Approximate values: calculated results with some random noise added.

Modelling diffusion of Ta-site vanadium via Ta vacancies in tantalum carbide (TaC) (Fm-3m, rock-salt) (remark: The lowest form has the vacancy as far from the guest as the definition allows, so they may repel, and be kept together only by the definition) with approximate r2SCAN, one finds that the three-dimensional migration energy is 4.78 eV.
Modelling Ru<sub>i</sub> diffusion in beryllium oxide (BeO) (P6<sub>3</sub>mc, wurtzite, charge state +2) with approximate HSE06, one finds that the three-dimensional migration energy is about 3.38 eV.
What does approximate r2SCAN give for the energy barrier for migration in at least the [1 2 -1] direction of diffusion of O-site F via O vacancies in lithium tantalate (LiTaO<sub>3</sub>) (R3c, rhombohedral, charge state +1)? 2.0 eV.
If you need the energy barrier for migration along [0 0 1] for Cr<sub>i</sub> diffusion in germanium dioxide (GeO<sub>2</sub>) (P3<sub>1</sub>21, α-quartz, charge state +3, unpaired electrons: 3), approximate r2SCAN gives 0.5 eV.
Note on La<sub>i</sub> diffusion in magnesium oxide (MgO) (charge state +3) (remark: In r2SCAN a form with the displaced host atom further from the guest, or the host further rearranged, lies up to 0.9 eV below the lowest compact form; The r2SCAN search in 128 sites also met a path whose top is at only about 2.7 eV): three-dimensional migration energy with approximate HSE06 is about 4.76 eV.
Our approximate HSE06 estimate of the migration energy barrier E<sub>m</sub> parallel to the (0 0 1) plane for diffusion of O-site N via O vacancies in beryllium oxide (BeO) (P6<sub>3</sub>mc, wurtzite, charge state +1) is 2.86 eV.
For F<sub>i</sub> diffusion in cadmium telluride (CdTe) (charge state -1), the approximate r2SCAN three-dimensional migration energy is 0.87 eV.
Entry for Fe<sub>i</sub> diffusion in silica (SiO<sub>2</sub>) (P3<sub>2</sub>21, α-quartz, charge state +1, unpaired electrons: 3): approximate r2SCAN energy barrier for migration along [0 0 1] = about 0.32 eV.
The approximate HSE06 prediction for the migration energy barrier E<sub>m</sub> parallel to the (0 0 1) plane of diffusion of Be-site Zn via Be vacancies in beryllium oxide (BeO) (P6<sub>3</sub>mc, wurtzite, charge state -2) is about 1.86 eV.
The approximate HSE06 result for the migration energy barrier E<sub>m</sub> parallel to the (0 0 1) plane of Sn migration by the vacancy mechanism in ZnO (P63mc, wurtzite, on Zn's site, paired with a vacancy of Zn, charge 0) is 1.33 eV.
